Estimated by a model fitted to DFT

crystal  functional  remark  work of separation [J/m²]
MoS₂ (0001) [P6₃/mmc] covered by HfO₂ (111) [Fm3̄m]  ML-r²SCAN+rVV10  -  0.38
MgTiO₃ (101̄4)/TiAl (101) interface  ML-r²SCAN+rVV10  this method failed a lab check: a work of adhesion's change between two substrates  1.67
NbN (100) [Fm3̄m] covered by Hf₃AlN (010) [Cmcm]  ML-r²SCAN+rVV10  -  3.36
Pm-3m FeRh(110) on Fm-3m HoAs(100)  ML-r²SCAN+rVV10  -  2.3
SrNiF₆ (112̄0) [R3̄m] covered by Pd (100) [Fm3̄m]  ML-r²SCAN+rVV10  this method failed a lab check: work of separation  1.37
Rb₂P₃ (111) [Fmmm] covered by TaAs (103) [I4₁md]  ML-r²SCAN+rVV10  this method failed a lab check: work of separation  0.77
ZnV₂O₆ (001) [C2/m] covered by Pt₂Ge₃ (100) [Pnma]  ML-r²SCAN+rVV10  this method failed a lab check: work of separation  0.72
CaWO₄ (001) [I4₁/a] covered by ZrC (100) [Fm3̄m]  ML-r²SCAN+rVV10  this method failed a lab check: work of separation  0.72
Pd (110) [Fm3̄m] covered by W₂C (010) [Pbcn]  ML-r²SCAN+rVV10  -  4.57
WSi₂ (101)/La (111) interface  ML-r²SCAN+rVV10  this method has passed no lab check, and failed one on pairs that react  3.15
Al-terminated Ta₂AlC (0001)/Os (0001) interface  ML-r²SCAN+rVV10  this method has passed no lab check, and failed one on pairs that react  4.55
Pa-3 PdSb2(111) on Fd-3m LaNi2(111)  ML-r²SCAN+rVV10  -  2.68
BaZnF₄ (110) [Cmc2₁] covered by Sb (0001) [R3̄m]  ML-r²SCAN+rVV10  this method failed a lab check: work of separation  0.3
Fm-3m Au(111) on Pm-3m CoGa(110)  ML-r²SCAN+rVV10  -  2.46
ThSe₂ (100) [Pnma] covered by ZrB₂ (101̄1) [P6/mmm]  ML-r²SCAN+rVV10  this method failed a lab check: work of separation  1.17
ScB₂ (112̄0) [P6/mmm] covered by TiN (100) [Fm3̄m]  ML-r²SCAN+rVV10  -  2.26